All results below come from a machine-learned surrogate that estimates what the named method would give; none is a calculation or measurement. Some random noise has been added.

Checked the ML-HSE06 neutral complex binding energy for Nb on the Al sublattice in the first coordination shell of Te at a site normally held by O in Al2O3 (C2/m) and got about 0.39 eV.
Within the ML-r2SCAN approximation, the best-site segregation energy (interface minus semiconductor interior) for an interstitial Mn atom at the plane of contact between Ir and Si(110) (remark: an idealized interface) takes the value about -2.5 eV.
The ML-r2SCAN data give the work of adhesion (energy per area to part the interface into relaxed surfaces, leaving the impurity where the energy is lower) for an overlayer of TiN(001) on C-ended W2C(110) (ζ-Fe2N structure) with 7.5 O atoms per square nanometre at the buried interface (remark: not checked against measurements) as 1.1 J/m².
The ML-r2SCAN+rVV10 result for the work of separation after relaxation of the Co(0001)/HfO2(001) (tetragonal zirconia structure) stack with F at a dose of 4.7e14 cm^-2 between the layers (remark: this method failed a lab check: a work of adhesion's change between two substrates) is 1.6 J/m2.
We report the ML-r2SCAN relaxed work of separation for RuAl(110)/Sr-ended SrZrO3(101) (orthorhombic perovskite structure) with 2/3 ML of H between film and substrate (remark: not checked against measurements) as 0.6 J/m².
In the ML-r2SCAN description of the Ni_i defect at the Bi/Si(111) interface (remark: an idealized interface), the energy of segregation (dopant at the optimal interface site minus dopant in the semiconductor) is -0.9 eV.
When Mg at a site normally held by Si in the interfacial region of NiSi2 (fluorite type)/SiGe(110) (remark: an idealized interface) is treated with ML-r2SCAN, the segregation energy (dopant energy at the best interface site minus that inside the semiconductor) is -2.2 eV.
